Estimates for ideal, clean interfaces

Crystal	Method	Work of separation [J/m²]
RuP2(010)/Ca2ZnN2(001)	estimated r²SCAN+rVV10	0.84
VN(100)/PdAs2(100)	estimated r²SCAN+rVV10	1.67
HfSiS(001)/VB(010)	estimated r²SCAN+rVV10	2.28
Fm-3m Co2MnGa(110) on I4/mmm NbPd3(001)	estimated r²SCAN+rVV10	4.6